All results below come from a machine-learned surrogate that estimates what the named method would give; none is a calculation or measurement. Some random noise has been added.

Our ML-predicted r2SCAN estimate of the relaxed separation energy per unit area for Pt(001) bonded to wolframite-type InTaO4(010) with 1.3e15 Cl atoms per square centimetre in between (remark: not checked against measurements) is 0.16 J/m².
In this work, the interstitial detachment energy (cost of moving the added interstitial far from the cluster, all species neutral) for the N_i defect bound to the N4V cluster in Si at the ML-predicted HSE06 level is 1.52 eV.
System: an extra Co atom between lattice sites where Sn meets Si(111) (remark: an idealized interface); functional: ML-predicted r2SCAN; interface segregation energy: -1.3 eV.
The ML-predicted HSE06 number for the binding energy (separated minus paired, all defects neutral) of the first-neighbour pair formed by the Se_O substitutional defect and Sn on the Hf sublattice in HfSiO4 is 1.34 eV.
Turning to substitutional Mg on the Ge site at the interface of Ge(111) with an overlayer of GdSi2 (remark: an idealized interface), the ML-predicted r2SCAN segregation energy per dopant atom amounts to -1.4 eV.
Note on the Cu(111)/bixbyite-type Y2O3(110) boundary decorated with 2.5 atoms/nm² of H (remark: not checked against measurements): relaxed work of separation (cost per unit area of detaching the film, with the impurity on the more favourable face) with ML-predicted r2SCAN is 0.7 J/m2.
The ML-predicted r2SCAN number for the dopant segregation energy of Se on a host lattice site at the interface that SiGe(001) forms with NiSi (remark: an idealized interface) is -2.37 eV.
